| formula | theory | remark | formation energy [eV/atom] |
|---|---|---|---|
| amorphous Si68Ca32 oxynitride with 62% N | ML-r2SCAN+rVV10 | a learned potential made the glass | -1.94 |